Surrogate-model predictions

Pm-3n V3Sn(110) on Fm-3m NbN(100) | estimated r2SCAN+rVV10 | ideal work of separation (W_sep) 4.13 J/m^2
Cmcm CaAg(111) on P-3m1 Ta2C(01-11) | estimated r2SCAN+rVV10 | ideal work of separation (W_sep) 2.09 J/m^2
indium(001)/hafnium monosilicide (210) | estimated r2SCAN+rVV10 | ideal work of separation (W_sep) 1.49 J/m^2
Mg₄Ta₂O₉(0001)/aluminum antimonide (111)B | estimated r2SCAN+rVV10 | ideal work of separation (W_sep) 1.57 J/m^2
P4/mmm TaRu(110) on Pm-3m ErMg(111) | estimated r2SCAN+rVV10 | ideal work of separation (W_sep) 3.27 J/m^2
Co₂FeGa(111)/iridium monosilicide (011) | estimated r2SCAN+rVV10 | ideal work of separation (W_sep) 4.07 J/m^2
Sc₃InN(110)/La₃TaO₇(001) | estimated r2SCAN+rVV10 (remark: this method failed a lab check: work of separation) | ideal work of separation (W_sep) 1.87 J/m^2
P4/mmm Ba2Nb5O9(001) on F-43m AlAs(100) | estimated r2SCAN+rVV10 (remark: this method failed a lab check: work of separation) | ideal work of separation (W_sep) 1.73 J/m^2
AuZn(100)/arsenic pentoxide (100) | estimated r2SCAN+rVV10 (remark: this method failed a lab check: work of separation) | ideal work of separation (W_sep) 2.63 J/m^2
Ru₅Si₃(110)/zinc(0001) | estimated r2SCAN+rVV10 | ideal work of separation (W_sep) 3.08 J/m^2
MgB₉N(0001)/potassium peroxide (111) | estimated r2SCAN+rVV10 | ideal work of separation (W_sep) 0.39 J/m^2
dihafnium silicide (101)/HoRh(111) | estimated r2SCAN+rVV10 | ideal work of separation (W_sep) 3.87 J/m^2